Estimated by a model fitted to DFT

| formula | theory | work of separation W_sep [J m-2] |
|---|---|---|
| LiBr (110) (Fm-3m) on a KMgH3 (100) (Pm-3m) substrate | ML-estimated r²SCAN+rVV10 | 0.4 |